Estimated by a model fitted to DFT

Formula & Symmetry & System & Theory & Result \\
\hline
monoclinic HfO2 & P21/c & Ag on Hf's site next to Li on Hf's site & ML-predicted HSE06 & binding energy (positive if they attract) (Ag_Hf(-1) + Li_Hf(0) → Ag_Hf–Li_Hf(-1)) 1.17 eV \\
α-quartz SiO2 & - & arsenic substitutional on silicon complexed with a strontium substitutional on silicon & ML-estimated HSE06 & binding energy (positive if they attract) (As_Si(+1) + Sr_Si(-1) → As_Si–Sr_Si(0)) 1.78 eV \\
wurtzite AlN & P63mc & interstitial Li next to interstitial O & ML-HSE06 & binding energy (positive if they attract) (Fermi level at the valence band's top) 0.17 eV \\
cubic Sc2O3 & - & magnesium substitutional on scandium complexed with interstitial cobalt & estimated HSE06 & binding energy (positive if they attract) (Mg_Sc(-1) + Co_i(0) → Mg_Sc–Co_i(-1)) 0.3 eV \\
wurtzite ZnO & P6_3mc, #186 & carbon substitutional on oxygen complexed with a tin substitutional on zinc & ML-predicted HSE06 & binding energy (positive if they attract) (C_O(-1) + Sn_Zn(+2) → C_O–Sn_Zn(+1)) 1.98 eV \\
monoclinic ZrO2 & - & fluorine substitutional on oxygen complexed with an indium substitutional on zirconium & estimated HSE06 & binding energy (positive if they attract) (F_O(+1) + In_Zr(0) → F_O–In_Zr(+1)) 0.23 eV \\
hafnon (HfSiO4) & - & titanium substitutional on silicon complexed with interstitial vanadium & ML-estimated HSE06 & binding energy (positive if they attract) (Fermi level at the conduction band's bottom) -0.14 eV \\
diamond-cubic Ge & - & substitutional magnesium impurity complexed with a substitutional vanadium impurity & estimated HSE06 & binding energy (positive if they attract) (between neutral defects) 1.7 eV \\
2H-WSe2 & P6_3/mmc, #194 & iron substitutional on tungsten complexed with a selenium vacancy & ML-estimated HSE06 & binding energy (positive if they attract) (between neutral defects) 0.31 eV \\
InGaZnO4 & P2/m, #10 & magnesium substitutional on gallium complexed with a scandium substitutional on zinc, ordered alloy phase & estimated HSE06 & binding energy (positive if they attract) (Fermi level at mid-gap) 0.42 eV \\
zinc blende InP & - & magnesium substitutional on indium complexed with interstitial beryllium & ML-HSE06 & binding energy (positive if they attract) (between neutral defects) 2.26 eV \\
bixbyite In2O3 & Ia-3, #206 & carbon substitutional on oxygen complexed with a calcium substitutional on indium & ML-estimated HSE06 & binding energy (positive if they attract) (between neutral defects) 3.17 eV \\
theta-Al2O3 & - & carbon substitutional on aluminum complexed with interstitial manganese & ML-predicted HSE06 & binding energy (positive if they attract) (C_Al(+1) + Mn_i(+3) → C_Al–Mn_i(+4)) 0.16 eV \\
wurtzite BeO & - & chlorine substitutional on oxygen complexed with interstitial cobalt & ML-predicted HSE06 & binding energy (positive if they attract) (Cl_O(+1) + Co_i(0) → Cl_O–Co_i(+1)) 0.6 eV \\
C & Fd-3m & P on C's site next to interstitial Mn & ML-HSE06 & binding energy (positive if they attract) (P_C(0) + Mn_i(-1) → P_C–Mn_i(-1)) 2.22 eV \\
cubic Y2O3 & - & gallium substitutional on yttrium complexed with a silicon substitutional on yttrium & ML-estimated HSE06 & binding energy (positive if they attract) (Fermi level at the conduction band's bottom) 0.28 eV \\
beta-Ga2O3 & C2/m, #12 & scandium substitutional on gallium complexed with interstitial sodium & ML-estimated HSE06 & binding energy (positive if they attract) (Fermi level at mid-gap) 0.07 eV \\
rutile GeO2 & P42/mnm & Cl on O's site next to N on O's site & estimated HSE06 & binding energy (positive if they attract) (Fermi level at the valence band's top) -1.09 eV \\
Si-I & - & substitutional palladium impurity complexed with a substitutional zinc impurity & ML-HSE06 & binding energy (positive if they attract) (between neutral defects) 1.97 eV \\
zinc blende GaAs & F-43m, #216 & aluminum substitutional on gallium complexed with interstitial lithium & ML-estimated HSE06 & binding energy (positive if they attract) (Al_Ga(0) + Li_i(+1) → Al_Ga–Li_i(+1)) -0.06 eV \\
ZnTe & F-43m, #216 & hafnium substitutional on zinc complexed with interstitial carbon & ML-predicted HSE06 & binding energy (positive if they attract) (Hf_Zn(+2) + C_i(0) → Hf_Zn–C_i(+2)) 0.55 eV \\
beta-Si3N4 & P6_3/m, #176 & germanium substitutional on silicon complexed with an yttrium substitutional on silicon & surrogate HSE06 & binding energy (positive if they attract) (Ge_Si(0) + Y_Si(0) → Ge_Si–Y_Si(0)) 0.07 eV \\
4H-SiC & P63mc & Fe on C's site next to Pd on Si's site & ML-predicted HSE06 & binding energy (positive if they attract) (between neutral defects) 2.52 eV \\
zinc blende ZnS & - & sodium substitutional on zinc complexed with a tantalum substitutional on zinc & ML-HSE06 & binding energy (positive if they attract) (Na_Zn(-1) + Ta_Zn(0) → Na_Zn–Ta_Zn(-1)) 0.12 eV \\